1. glassy 75.4La$_2$O$_3$·24.6MgO: ML-r2SCAN+rVV10 (remark: a learned potential made the glass) formation energy -3.54 eV/atom
2. Mg$_2$Sn(111)/Pb$_2$ZrTiO$_6$(110) [perovskite (100)] heterojunction: ML-r2SCAN+rVV10 with HSE06 band edges valence offset (film less substrate) 3.45 eV
3. SrCdCO$_4$ (space group I4mm): ML-hybrid DFT (HSE06) predicted band gap 3.91 eV
4. Ti on CdS(0001): ML-DFT (r2SCAN) interface energy -1.93 J/m²